interface of Si with Al0.125Ga0.875As0.8125Sb0.1875, coherently strained to (001)-oriented In0.25Ga0.75P | ML-HSE06 + SOC (remark: this method failed a lab check) | E_c(Al0.125Ga0.875As0.8125Sb0.1875) - E_c(Si) 0.68 eV
interface of In0.1875Al0.625Ga0.1875As0.5P0.5 with AlxGa1−xAs (x = 0.875), coherently strained to (110)-oriented Ge | ML-HSE06 + SOC (remark: this method failed a lab check) | E_c(Al0.875Ga0.125As) - E_c(In0.1875Al0.625Ga0.1875As0.5P0.5) 0.00 eV